{"formula": "Nb₄SrNa₃O₁₂", "sg": "R3̄c", "xc": "ML-r2SCAN meta-GGA", "plasma frequency ωp [eV]": 2.60}